Output of a DFT surrogate (not first-principles results):

ML-HSE06+SOC run on Si0.125Ge0.875/Si0.71875Ge0.28125 on InP(001) (remark: this method failed a lab check) finished: ΔEv (Si0.125Ge0.875 relative to Si0.71875Ge0.28125) = 0.33 eV
ML-DFT-r2SCAN run on melt-quenched amorphous (ZrO2)0.469(SrO)0.389(La2O3)0.143 (remark: a learned potential made the glass) finished: εs = 19.8
ML-DFT-r2SCAN run on LiCdAlF6 [No. 163] finished: hole effective mass = 5.2 mₑ
ML-r²SCAN with HSE06 band edges run on Zr2Si/AlGaN2 (0001) (remark: this method failed a lab check) finished: φBn = 0.76 eV
ML-r²SCAN with HSE06 band edges run on W5Si3/4H-SiC (000-1) (remark: this method failed a lab check) finished: φBn = 1.45 eV
ML-r²SCAN with HSE06 band edges run on Mo3Si/InAlP2 (110) (remark: this method failed a lab check) finished: φBn = 0.96 eV
ML-r²SCAN+rVV10 run on CsRh2La [No. 122] finished: formation energy per atom = -0.14 eV per atom
ML-r²SCAN+rVV10 with HSE06 band edges run on P6/mmm AlB2(0001) on R-3 MgTiO3(0001) (remark: this method failed a lab check) finished: φBn = 2.82 eV
ML-DFT-r2SCAN run on Ti4WIr3 [Im-3m], (100) surface finished: γ_surf = 2.74 J m-2
ML-r²SCAN with hybrid band edges run on amorphous Sm2O3/Si3Ge interface (remark: a learned potential made the glass; this method failed a lab check; 4f levels left out) finished: ΔEc (Sm2O3 relative to Si3Ge) = 1.68 eV
ML-r²SCAN+rVV10 run on monolayer ZrNCl on ZrTe2 finished: unrelaxed W_sep = 0.21 J m-2
ML-HSE06 with spin-orbit coupling where it matters, over all directions run on BaAsPO6 [No. 31] finished: average electron effective mass = 0.61 mₑ
an ML model of the study of adsorption in HSE06 (starting from r²SCAN+rVV10's structures) run on Sr4LiGaSn3Ir4 [P-3m1], (0001) surface finished: CO adsorption energy (HSE06) = -1.79 eV
ML-DFT-r2SCAN run on FeMo on an amorphous HfSiO4 substrate (remark: a learned potential made the glass) finished: rigid work of separation = 1.77 J m-2
ML-DFT-r2SCAN run on CoBiO3 [No. 38] finished: predicted E_gap = 0.92 eV
ML-r²SCAN+rVV10 run on La2O2Te (103)/CaO (100) (remark: this method failed a lab check) finished: interface separation energy = 0.73 J m-2